These calculated values have been blurred a little, so none is exact.

In the approximate r2SCAN+rVV10 with HSE06 band edges description of a tetragonal Sr2ZnN2(110)/hexagonal BeO(10-10) stack, the conduction offset (film less substrate) is about -4.9 eV.
The work of separation obtained with approximate r2SCAN+rVV10 for a film of Pt(001) on baddeleyite-type ZrO2(001) (remark: this method failed a lab check: a work of adhesion's change between two substrates) is about 1.26 J/m².
At the approximate r2SCAN level, the segregation energy (from the interior of In0.5Ga0.5P) for Sb in place of P at the interface of In0.5Al0.5P on In0.5Ga0.5P(001) (1.55×10¹⁴ per cm²) is about 0.05 eV.
The approximate r2SCAN+rVV10 with HSE06 band edges data give the conduction offset (film less substrate) for a tetragonal TbPO4(100)/tetragonal BaTe2(101) stack (remark: 4f levels left out) as about 2.7 eV.
Property: binding energy (positive if they attract) (between neutral defects); system: a silicon-on-carbon antisite complexed with a carbon-on-silicon antisite in 4H-carborundum (P6_3mc, No. 186); approximate HSE06 value: about 2.79 eV.
The binding energy (positive if they attract) (Mg_Hf(-2) + Si_Hf(-1) → Mg_Hf–Si_Hf(-3)) obtained with approximate r2SCAN for a silicon dopant on a hafnium site complexed with a magnesium dopant on a hafnium site in monoclinic hafnium(IV) oxide (remark: some electrons of Mg_Hf–Si_Hf(-3) may be the host's own) is about 0.4 eV.
Approximate HSE06 puts the segregation energy (from the interior of Si) for an interstitial fluorine impurity at the film-substrate interface of GaP on Si(001) (areal density 1.69 × 10¹⁴ cm⁻²) at -0.4 eV.
Going by approximate HSE06, the metastable transition level above valence band (+1/0) for C on O's site next to Mg on Hf's site in HfO2 (Pca21) should be 3.92 eV.
Within the approximate HSE06 approximation, the binding energy (positive if they attract) (between neutral defects) for P on S's site next to a vacancy of S in 2H-MoS2 (P63/mmc) takes the value -0.16 eV.
Using approximate HSE06, we find that the metastable transition level below conduction band (+2/+1) for the oxygen vacancy complexed with a tin dopant on an indium site in InGaZnO4 (indium gallium zinc oxide) (P2/m, No. 10, ordered alloy structure) is about 1.21 eV.
